Values estimated by a neural network for materials that may not exist:

Calculations on W2CrAl [Immm] with ML-DFT-r2SCAN yield an ω_p of 2.91 eV.
With ML-RPBE, we obtain for Hf₂Mg₆FeSi₈Ni₃ (0 1 0) [#10] a ΔE_ads(OH) at the RPBE level of -1.31 eV.
Calculations on the CaSi/AlGaN₂(101̄0) metal-semiconductor junction with ML-r²SCAN with HSE06 band edges (remark: this method failed a lab check) yield a barrier height Φ_Bn of 1.55 eV.
With ML-r²SCAN and r²SCAN+rVV10, we obtain for Y3AsTe3 [Cm] a static dielectric constant κ of 19.8.